Estimates for ideal, clean interfaces

* AgMg (110)/niobium monoxide-type NbO (110): surrogate r2SCAN+rVV10 (remark: this method has passed no lab check, and failed one on pairs that react) work of separation 2.15 J m-2
* hexagonal Sr (0001) grown on cubic PdCu3 (110): surrogate r2SCAN+rVV10 work of separation 2.71 J m-2
* Pt (111)/orthorhombic perovskite-type LaInO3 (010): surrogate r2SCAN+rVV10 (remark: this method failed a lab check: a work of adhesion's change between two substrates) work of separation 1.99 J m-2
* Pm-3m ScAl3(111) on P-3m1 Nd2O3(0001): surrogate r2SCAN+rVV10 (remark: this method failed a lab check: work of separation) work of separation 1.18 J m-2
* α-B6O (01-12) grown on tetragonal BaSrTi2O6 (100) [perovskite (110)]: surrogate r2SCAN+rVV10 work of separation 2.16 J m-2
* CsCl-type ThTe (110) grown on orthorhombic CaZrO3 (010): surrogate r2SCAN+rVV10 (remark: this method failed a lab check: work of separation) work of separation 1.63 J m-2
* C2/m TaAs2(10-1) on P-6m2 InSe(0001): surrogate r2SCAN+rVV10 (remark: this method failed a lab check: work of separation) work of separation 0.23 J m-2
* TiAl (101)/Si3N4 (0001) (α-silicon nitride type): surrogate r2SCAN+rVV10 (remark: this method failed its lab check) work of separation 2.88 J m-2